Q: What does ML-r²SCAN with HSE06 band edges give for the interface between Nb₃Rh and GaN (0001) (remark: this method failed a lab check)?
A: The electron Schottky barrier is 0.59 eV.

Q: What does ML-r2SCAN give for a (101̄2) slab of Hf₉Re₄As (hafnium rhenium arsenide) (P6₃/mmc)?
A: The work function is 3.47 eV.

Task: estimate the ML-r2SCAN result for Cu3Ag3PbSn3Si6P12 (R3m) (temperature: 300).
Answer: isotopically pure average lattice thermal conductivity at 300 K (r2SCAN, BTE) 0.90 W m-1 K-1

Q: What does ML-r2SCAN give for a (101̄2) slab of HfMo₄C₅ (hafnium molybdenum carbide) (P6₃/mmc)?
A: The surface energy γ is 3.16 J m⁻².

Q: What does ML-r2SCAN give for Al₄GeO₈ (F4̄3m)?
A: The bulk modulus is 196 GPa.

Q: What does ML-r2SCAN give for the interface between Ti and 4H-SiC (0001̄)?
A: The specific interface energy γi is -1.45 J m⁻².

Task: estimate the ML-r²SCAN with HSE06 band edges result for a vacant tellurium site in bismuth telluride (R3̄c) (in the growth that favours it most) (remark: further charges may be stable).
Answer: formation energy ΔEf with the Fermi level at the center of the bandgap 0.99 eV

Task: estimate the ML-r2SCAN result for RbGaTiO₄ (rubidium gallium titanium oxide) (Cm).
Answer: E_form -2.59 eV/atom